Output of a DFT surrogate (not simulated directly)

According to ML-r2SCAN+rVV10, triclinic Bi2InSCl3OF2 [P-1] has a formation energy of -1.64 eV per atom.
According to ML-HSE06, Ti4NbCN4 [R3m] has a formation energy of -1.60 eV per atom.